Estimates from a network trained on simulations for known or invented materials (not simulated directly):

AuAl$_{15}$As$_{16}$N$_{32}$ [I$\bar{4}$, tetragonal] by ML-r2SCAN → estimated E$_{gap}$ 1.16 eV
Y2In on CdSe(000-1) by ML-r2SCAN with HSE06 band edges (remark: this method failed a lab check) → E$_{c}$ − E$_{F}$ at the interface -0.29 eV